Approximate values from a learned model (not simulated directly).

crystal  theory  remark  Ec − EF at the interface [eV]
Nb3Ir/ZnS(001) interface  ML-r2SCAN with HSE06 band edges  this method failed a lab check  1.14
TaIr/InAlP2(001) interface  ML-r2SCAN with HSE06 band edges  this method failed a lab check  1.00